Estimates for ideal, clean interfaces

| formula | functional | remark | result |
|---|---|---|---|
| TiO2(110) (P4_2/mnm) on a hexagonal NaO(10-10) substrate | estimated r²SCAN+rVV10 | - | work per unit area to separate the interface into two free surfaces 1.17 J m-2 |
| cubic CsF(110) on a cubic CoCr2O4(110) substrate | estimated r²SCAN+rVV10 | - | work per unit area to separate the interface into two free surfaces 0.89 J m-2 |
| Re(0001)/TiC(001) | estimated r²SCAN+rVV10 | this method has passed no lab check, and failed one on pairs that react | reversible work per unit area to separate the interface into two free surfaces 3.98 J m-2 |
| cubic RuAl(100) on a C15 YRh2(100) substrate | estimated r²SCAN+rVV10 | - | work per unit area to separate the interface into two free surfaces 4.05 J m-2 |
| Fm-3m Cu(110) on Pmmn Ag3Sn(001) | estimated r²SCAN+rVV10 | - | work per unit area to separate the interface into two free surfaces 2.27 J m-2 |
| rhombohedral Ca2PI(0001) on a cubic SrS(100) substrate | estimated r²SCAN+rVV10 | - | work per unit area to separate the interface into two free surfaces 0.19 J m-2 |
| cubic GeTe(111) on a monoclinic Bi2Se3O10(100) substrate | estimated r²SCAN+rVV10 | - | work per unit area to separate the interface into two free surfaces 0.35 J m-2 |
| cubic LaAlO3(110) on a pyrochlore La2Zr2O7(110) substrate | estimated r²SCAN+rVV10 | - | work per unit area to separate the interface into two free surfaces 1.44 J m-2 |
| I4/mmm CaO2(001) on Pm-3m K3OI(100) | estimated r²SCAN+rVV10 | - | work per unit area to separate the interface into two free surfaces 0.81 J m-2 |
| tetragonal Ba3In2O6(001) on a chalcopyrite CuInTe2(001) substrate | estimated r²SCAN+rVV10 | - | work per unit area to separate the interface into two free surfaces 0.79 J m-2 |
| NiAl(110)/NbSi2(0001) | estimated r²SCAN+rVV10 | this method has passed no lab check, and failed one on pairs that react | reversible work per unit area to separate the interface into two free surfaces 3.46 J m-2 |
| γ′-Cu3Al(001) on a hexagonal Tb(0001) substrate | estimated r²SCAN+rVV10 | - | work per unit area to separate the interface into two free surfaces 3 J m-2 |